Er3Zn4Si4 (space group Immm, No. 71) / ML-r²SCAN, quasi-harmonic to first order / r²SCAN orientation-averaged coefficient of linear thermal expansion at 300 K: 13.2 ppm/°C
Hg3ZrO2F6 (space group P-3m1, No. 164) / ML-r²SCAN, quasi-harmonic to first order / r²SCAN orientation-averaged coefficient of linear thermal expansion at 300 K: 13.0 ppm/°C
Ta2Sb4O11 (space group P-1, No. 2) / ML-DFT-r2SCAN / direction-averaged coefficient of linear thermal expansion (CLTE) at 300 K: 6.2 ppm/°C
Ca2Al2S5 (space group P-1, No. 2) / ML-DFT-r2SCAN / direction-averaged coefficient of linear thermal expansion (CLTE) at 300 K: 12.3 ppm/°C
GdNiP (space group P63/mmc, No. 194) / ML-DFT-r2SCAN / direction-averaged coefficient of linear thermal expansion (CLTE) at 300 K: 9.8 ppm/°C
Nb3Ag10Te12 (space group P63/m, No. 176) / ML-DFT-r2SCAN / direction-averaged coefficient of linear thermal expansion (CLTE) at 300 K: 13.8 ppm/°C
C19H15NO5 (space group P-1) / ML-r²SCAN, quasi-harmonic to first order / r²SCAN orientation-averaged coefficient of linear thermal expansion at 300 K: 20.7 ppm/°C
CaWO3 (space group P21/c, No. 14) / ML-r²SCAN+U / direction-averaged coefficient of linear thermal expansion (CLTE) at 300 K: 6.8 ppm/°C